- Ca3Mg4Si9Ni2 in Cmcm: ML-r2SCAN A^U 0.141
- BaSnCl₄ in #129: ML-r2SCAN+rVV10 shifted to the HSE06 gap ordinary refractive index at 589 nm 2.13
- AcIrGeO in #129: ML-r2SCAN bulk modulus 91 GPa
- AsAlS₂ in #140: ML-r2SCAN 44 component of the elastic stiffness tensor in Voigt notation 14.1 GPa
- C₁₀H₁₇N₃O₅ in #2: ML-r2SCAN+rVV10 band gap pressure coefficient -55 meV/GPa
- TbMg₆In₃Os₂Pt₃ in #65: ML-r2SCAN reflectance at 550 nm 55.6 %
- Sr₃Ga₃P₅ in #167: ML-r2SCAN+rVV10 shifted to the HSE06 gap ordinary refractive index at 589 nm 3.36
- WAg₄Ir in #216: ML-r2SCAN absorptive part ε2 of the complex permittivity for 633 nm light 26.5
- HgIrBr₆ in #5: ML-r2SCAN+rVV10 saturation magnetisation μ_0M_s 0.044 T
- Sr₂La₂Rh₃C₅ in #12: ML-r2SCAN Drude plasma energy (maximum over directions) 2.62 eV
- GaSr in #63: ML-r2SCAN abs. cross section per particle volume (small sphere in water, 700–1350 nm) 6.39 μm²/μm³
- Sr3Nd2O6 in Pbcn, interstitial O: ML-r2SCAN, against HSE06's band edges (remark: 4f levels left out) trap depth of the deepest defect level, relative to the nearest band edge 1.81 eV
- CrMg2Al in P4/mmm: ML-r2SCAN spectral position of the reflectivity minimum 544 nm
- BaCuYSe₃ in #63, (010) surface plane: ML-r2SCAN predicted surface gap 1.13 eV
- La9Be2Cu4Sb3 in Immm: ML-r2SCAN+rVV10 lowest Drude plasma frequency 1.33 eV
- Ti(0001) on LiTaO3(11−20) (lithium niobate structure): ML-r2SCAN+rVV10 (remark: this method failed a lab check) work of adhesion (capped at twice the metal surface energy) 3.11 J/m²